The Ni–Sn exchange defect in NiSn in P2₁3 (charge: 0) was studied in ML-DFT (r2SCAN), where its formation energy of a pair of neighbouring anti-site defects equals 2.13 eV.
The Al–Sr exchange defect in Sr₃Al₂P₄ in Pnnm (charge: 0) was studied in ML-r2SCAN+rVV10, where its formation energy of a pair of neighbouring anti-site defects equals 3.25 eV.
Within ML-DFT (r2SCAN), the P–Hf exchange defect in hafnium diphosphide in I4/mcm (charge: 0) is found to have a formation energy of a pair of neighbouring anti-site defects of 4.86 eV.
The Ir–Ge exchange defect in Hf₂IrGe in P2₁/m (charge: 0) was studied in ML-DFT (r2SCAN), where its formation energy of a pair of neighbouring anti-site defects equals 1.11 eV.